Calculated results with some random noise added

approximate HSE06 predicts that a P substitutional next to an interstitial C atom in Si has an E_bind (energy released on pairing) for P(Si)[+] + C(i)[-] ⇌ (P(Si)-C(i))[0] of 0.81 eV. approximate HSE06 gives a substitutional In impurity at the Hf site next to a substitutional Si impurity at the Hf site in monoclinic HfO2 an E_bind (energy released on pairing) for In(Hf)[-] + Si(Hf)[0] ⇌ (In(Hf)-Si(Hf))[-] of 0.76 eV. approximate HSE06 gives a substitutional As impurity at the Si site next to a substitutional Mg impurity at the Si site in α-quartz SiO2 [#154] (remark: the host may rearrange around Mg_Si(0)) an E_bind (energy released on pairing) for neutral defects of 4.11 eV. approximate HSE06 gives W on Hf's site next to interstitial O in HfZrO4 [Pc] (an ordered alloy) an E_bind (energy released on pairing) for W(Hf)[2+] + O(i)[0] ⇌ (W(Hf)-O(i))[2+] of 0.23 eV. approximate HSE06 predicts that a vacancy of C next to a vacancy of Si in 3C-SiC [F-43m] (remark: v_Si can rearrange into a lower defect) has an E_bind (energy released on pairing) for Vac(C)[2+] + Vac(Si)[-] ⇌ (Vac(C)-Vac(Si))[+] of 3.06 eV. approximate HSE06 predicts that a substitutional Mg impurity at the Al site next to an interstitial H atom in AlN has an E_bind (energy released on pairing) for Mg(Al)[-] + H(i)[-] ⇌ (Mg(Al)-H(i))[2-] of -0.62 eV. approximate HSE06 predicts that a substitutional Na impurity at the Zn site next to a substitutional Na impurity at the Zn site in ZnO (remark: a level of Na_Zn may be missing) has an E_bind (energy released on pairing) for Na(Zn)[-] + Na(Zn)[-] + h⁺ ⇌ (Na(Zn)-Na(Zn))[-] of 0.45 eV.